To the reader: each result here is what a machine-learned model estimates the named functional would give, not a calculation or measurement. Some random noise has been added.

The entry for interstitial Ta next to Au at a site normally held by Ge in Ge (Fd-3m) records the estimated HSE06 neutral binding energy (referenced to the two isolated neutral defects, positive if pairing is favoured) as 1.57 eV.
The estimated r2SCAN number for the segregation energy (energy change on moving the dopant from inside the semiconductor to its most stable interface site) of Te at a site normally held by Si at the junction of LaGe and Si(110) (remark: an idealized interface) is -2.25 eV.
For a system consisting of the nearest-neighbour pair of a single C atom replacing O and C at a site normally held by O in orthorhombic Si2N2O, the estimated HSE06 neutral-state binding energy is 3.3 eV.
In estimated r2SCAN, the segregation energy per atom (most stable interface position minus a position inside the semiconductor) associated with an interstitial Hf atom sitting between the Tl film and the Ge(110) surface (remark: an idealized interface) is -1.5 eV.
The table lists the estimated HSE06 binding energy (separated minus paired, all defects neutral) for Fe occupying one Si site directly beside Sn at a site normally held by Si in silicon as about -0.1 eV.
In estimated r2SCAN, the segregation energy per dopant atom associated with interstitial Zr at the boundary between Ge(001) and a film of Mg (remark: an idealized interface) is about -1.5 eV.
For the neutral complex binding energy of zinc-blende GaP with the C-on-Ga substitution sitting right next to substitutional Sb on the Ga site, estimated HSE06 yields 0.99 eV.
For the separation energy per unit area (after relaxation, impurity kept on the side that minimizes the energy) for NiAl(110) deposited over C at a coverage of 0.31 ML on K-ended cubic perovskite-type KMgF3(001) (remark: this method failed a lab check: a work of adhesion's change between two substrates), the estimated r2SCAN+rVV10 value is about 0.5 J/m².
Using estimated r2SCAN, we find that the best-site segregation energy for a single Al atom replacing Ge at an interface site in the Al (fcc)/Ge(001) stack (remark: an idealized interface) is -0.15 eV.
For reference, the estimated HSE06 binding energy (drop in energy from two distant neutral defects to one neutral pair) for a defect pair in SiGe with Hf at an interstitial site next to substitutional Be on the Si site is 2.0 eV.
The entry for an interstitial Sc atom with a single Cr atom replacing Ti as its nearest neighbour in rutile TiO2 records the estimated HSE06 binding energy (energy released when two neutral defects form a neutral pair) as about 2.7 eV.
The value we adopt for the estimated HSE06 binding energy (cost of moving the two defects far apart, all species neutral) of a single As atom replacing Sb directly beside an interstitial Fe atom in GaSb (F-43m) is 0.14 eV.
The estimated r2SCAN+rVV10 prediction for the relaxed work of separation of W(110) on ZnO(10-10) (wurtzite structure) with a sheet density of 8.0e14 Al atoms per cm² trapped beneath the film (remark: this method failed a lab check: a work of adhesion's change between two substrates) is 2.5 J/m².
In estimated HSE06, the binding energy (separated minus paired, all defects neutral) associated with a single vanadium interstitial adjacent to Si occupying one La site in LaAlO3 is 4.4 eV.
Method: estimated r2SCAN+rVV10; property: film-substrate work of separation (including relaxation, with the impurity remaining on the surface where it is more stable); structure: the Ag(001)/anti-rutile-type Ti2N(101) interface with a sheet density of 4.7e14 B atoms per cm² (remark: this method has passed no lab check, and failed one on pairs that react); value: 2.7 J/m2.
With exchange and correlation described by estimated HSE06, the defect binding energy (pair and separate parts all uncharged, positive means bound) for the Ba-on-Zn substitution next to one P atom in place of a host Zn atom in zinc-blende ZnSe is 1.29 eV.
[estimated r2SCAN] The interface segregation energy for the Au (fcc)/Ge(111) interface with P on a host lattice site (remark: an idealized interface) is -1.24 eV.
